# Output of a DFT surrogate for materials that may not exist (not simulated directly)

Q: What does ML-r²SCAN+rVV10 with HSE06 band edges give for trigonal CaMg2As2(10-11) on orthorhombic SnS(100)?
A: The valence band offset (CaMg2As2 relative to SnS) is 0.36 eV.

Q: What does ML-r²SCAN+rVV10 with HSE06 band edges give for Pm-3m K3OI(100) on Pnma Bi2S3(100)?
A: The valence band offset (K3OI relative to Bi2S3) is 0.29 eV.